CuZnAl6 (P4/mmm, No. 123) was studied in ML-r²SCAN, where its permittivity at 633 nm (ε2) equals 35.2. Within ML-r²SCAN, Ba7Nb3Pb6O22 (Cc) is found to have a permittivity at 633 nm (ε2) of 1.3. GeNiPd (Cmcm) was studied in ML-r²SCAN, where its permittivity at 633 nm (ε2) equals 20.3. Sr9Nb6Al6Ge16 (R3m) was studied in ML-r²SCAN, where its permittivity at 633 nm (ε2) equals 17.0. Sc2V5Mn4 (C2/m) was studied in ML-r²SCAN, where its permittivity at 633 nm (ε2) equals 22.2. Fe2Ge2Ir (C2/m) was studied in ML-r²SCAN, where its permittivity at 633 nm (ε2) equals 21.3. Within ML-r2SCAN+rVV10, InRh3Te2S3 (Pca21, No. 29) is found to have a permittivity at 633 nm (ε2) of 17.7. Within ML-r²SCAN, Nb5VNi2 (I4/m) is found to have a permittivity at 633 nm (ε2) of 29.9. Ca6CoRuSn2 (R-3m, No. 166) was studied in ML-r²SCAN, where its permittivity at 633 nm (ε2) equals 15.6. Within ML-r²SCAN, Pd2Ag3Ga3 (Pmmm, No. 47) is found to have a permittivity at 633 nm (ε2) of 14.0. YSc3Co4Pd4 (P3m1) was studied in ML-r²SCAN, where its permittivity at 633 nm (ε2) equals 22.1. Within ML-r²SCAN, Mg5Y2Pt (I4/mcm, No. 140) is found to have a permittivity at 633 nm (ε2) of 15.1. Within ML-r²SCAN, Yb2Au3Sn2 (R-3m, No. 166) is found to have a permittivity at 633 nm (ε2) of 24.3. CaOs4As12 (Im-3, No. 204) was studied in ML-r²SCAN, where its permittivity at 633 nm (ε2) equals 6.9. SrLuRh2Zn (Imm2, No. 44) was studied in ML-r²SCAN, where its permittivity at 633 nm (ε2) equals 15.5. Within ML-r²SCAN, Y3Ta7SiNi10Pd7Rh7 (R3m) is found to have a permittivity at 633 nm (ε2) of 26.6. Mg3Sn (Pm-3n) was studied in ML-r²SCAN, where its permittivity at 633 nm (ε2) equals 37.2. Y3InO2 (P63/mmc) was studied in ML-r²SCAN, where its permittivity at 633 nm (ε2) equals 15.0. Within ML-r²SCAN, SrCaRhPt (Amm2, No. 38) is found to have a permittivity at 633 nm (ε2) of 14.3. ZrScIr4 (F-43m, No. 216) was studied in ML-r²SCAN, where its permittivity at 633 nm (ε2) equals 40.9. FeYAsP (Pmmm, No. 47) was studied in ML-r²SCAN, where its permittivity at 633 nm (ε2) equals 17.1. Ba3GeAs (P21/m, No. 11) was studied in ML-r²SCAN, where its permittivity at 633 nm (ε2) equals 9.1. BaSrAlGe3 (Fmmm, No. 69) was studied in ML-r²SCAN, where its permittivity at 633 nm (ε2) equals 9.4. Within ML-r²SCAN, PrPdTl (P-62m, No. 189) is found to have a permittivity at 633 nm (ε2) of 20.4. Ti6SnBi2 (P-62m, No. 189) was studied in ML-r²SCAN, where its permittivity at 633 nm (ε2) equals 15.2. Within ML-r²SCAN, Na6La2In8Pd5Pt4 (P4/mmm, No. 123) is found to have a permittivity at 633 nm (ε2) of 11.9. Ca2Ni3Ru (R-3m, No. 166) was studied in ML-r²SCAN, where its permittivity at 633 nm (ε2) equals 18.9. TbFeSi (Pnma, No. 62) was studied in ML-r²SCAN, where its permittivity at 633 nm (ε2) equals 16.6. Within ML-r²SCAN, Y12In2Ge7O5 (P-4m2, No. 115) is found to have a permittivity at 633 nm (ε2) of 12.9. Within ML-r²SCAN, ScV2Ge2 (P4/mbm, No. 127) is found to have a permittivity at 633 nm (ε2) of 21.7. Within ML-r²SCAN, La2MgAu4Al3 (P-4m2) is found to have a permittivity at 633 nm (ε2) of 14.3. Ca3HoPd4 (P4/mmm, No. 123) was studied in ML-r²SCAN, where its permittivity at 633 nm (ε2) equals 7.9.